Task: estimate the ML-r2SCAN result for Hf2SnSi in Pmma.
Answer: plasma frequency 3.5 eV

Q: What does ML-r2SCAN give for Ag5Sn in #5?
A: The plasma frequency is 6.5 eV.